Estimated by a model fitted to DFT

At the estimated DFT-HSE06 level, an oxygen vacancy adjacent to an iron interstitial in α-alumina [R-3c, No. 167] (remark: shallow levels aren't counted) shows a transition level above valence band (+4/+3) of 2.12 eV. At the ML-estimated DFT-HSE06 level, a nitrogen-for-oxygen substitution adjacent to a selenium-for-oxygen substitution in cubic yttrium oxide (remark: shallow levels aren't counted) shows a transition level above valence band (+5/+4) of 0.47 eV. At the ML-predicted DFT-HSE06 level, a niobium-for-silicon substitution adjacent to a beryllium interstitial in beta-silicon nitride (remark: shallow levels aren't counted) shows a transition level above valence band (-1/-2) of 5.41 eV. According to surrogate DFT-HSE06, Na on Sn's site next to interstitial F in α-SnO [P4/nmm] (remark: shallow levels aren't counted) has a transition level above valence band (0/-1) of 0.39 eV. At the ML-predicted DFT-HSE06 level, antisite gallium on the arsenic sublattice adjacent to an oxygen interstitial in CuAu-I ordered In0.5Ga0.5As [P-4m2, No. 115] (an ordered alloy) (remark: shallow levels aren't counted) shows a transition level above valence band (+1/0) of 0.16 eV. At the ML-predicted DFT-HSE06 level, a beryllium-for-tungsten substitution adjacent to a phosphorus-for-selenium substitution in 2H-tungsten diselenide [P6_3/mmc, No. 194] (remark: shallow levels aren't counted) shows a transition level above valence band (+1/0) of 0.03 eV. At the ML-predicted DFT-HSE06 level, substitutional niobium adjacent to interstitial carbon in cubic diamond (carbon) (remark: shallow levels aren't counted) shows a transition level above valence band (+1/0) of 1.87 eV. At the estimated DFT-HSE06 level, a phosphorus-for-sulfur substitution adjacent to an iron interstitial in molybdenite (molybdenum disulfide) [P6_3/mmc, No. 194] (remark: shallow levels aren't counted) shows a transition level above valence band (+1/0) of 0.96 eV. According to ML-estimated DFT-HSE06, a chlorine-for-oxygen substitution adjacent to a cobalt interstitial in bixbyite indium oxide (remark: shallow levels aren't counted) has a transition level above valence band (+3/+2) of 1.52 eV. At the ML-DFT-HSE06 level, C on Se's site next to In on Zn's site in zinc-blende ZnSe [F-43m] (remark: shallow levels aren't counted) shows a transition level above valence band (0/-1) of 0.62 eV. At the ML-predicted DFT-HSE06 level, interstitial F next to interstitial Fe in beta-Ga2O3 [C2/m] (remark: shallow levels aren't counted) shows a transition level above valence band (0/-1) of 4.12 eV. According to ML-predicted DFT-HSE06, interstitial germanium adjacent to a hydrogen interstitial in zinc-blende Si0.5Ge0.5 (an ordered alloy) (remark: shallow levels aren't counted) has a transition level above valence band (+1/0) of 0.78 eV. At the ML-estimated DFT-HSE06 level, antisite aluminum on the nitrogen sublattice adjacent to a vanadium interstitial in 2H-aluminum nitride (remark: shallow levels aren't counted) shows a transition level above valence band (+1/0) of 3.74 eV. At the ML-DFT-HSE06 level, an iron-for-zirconium substitution adjacent to an yttrium-for-zirconium substitution in monoclinic zirconia (remark: shallow levels aren't counted) shows a transition level above valence band (+1/0) of 0.6 eV. At the ML-estimated DFT-HSE06 level, an indium-for-zinc substitution adjacent to a tantalum-for-zinc substitution in wurtzite zinc oxide (remark: shallow levels aren't counted) shows a transition level above valence band (+3/+2) of 1.72 eV. At the ML-estimated DFT-HSE06 level, Cl on O's site next to Si on La's site in hexagonal La2O3 [P-3m1] (remark: shallow levels aren't counted) shows a transition level above valence band (+4/+2) of 0.5 eV.